According to ML-RPBE, the (112) surface of GeOs2 (I4/mmm) has an oxygen adsorption energy calculated with the RPBE functional of 0.20 eV.
At the ML-HSE06 level, tetragonal LiSb₃O₄Cl₂ (I4̄m2, no. 119) shows an ion-clamped dielectric constant of 4.66.
At the ML-r²SCAN+rVV10 level, a film of monoclinic indium germanate (010) on cubic gallium phosphide (100) (remark: this method failed a lab check) shows a W_sep of 1.68 J/m².
According to ML-r²SCAN+rVV10, a-Ti₀.₄₅K₀.₄₁B₀.₀₉La₀.₀₅O₁.₃₂ (remark: a learned potential made the glass) has an energy of formation of -2.96 eV/atom.
At the ML-r2SCAN level, the Ru₃Zr/a-SiO₂ interface (remark: a learned potential made the glass) shows an ideal work of separation with unrelaxed surfaces of 1.69 J/m².
According to ML-r2SCAN, the Ir₃Mo/a-SiO₂ interface (remark: a learned potential made the glass) has an ideal work of separation with unrelaxed surfaces of 0.92 J/m².
At the ML-r²SCAN+rVV10 with HSE06 band edges level, monolayer phosphorene/zirconium ditelluride (remark: this method failed a lab check) shows a Schottky barrier to the conduction band of 1.08 eV.
According to ML-r²SCAN+rVV10, Pnma SrZrO3(001) on R-3m SnSb2Te4(0001) (remark: this method failed a lab check) has a W_sep of 0.36 J/m².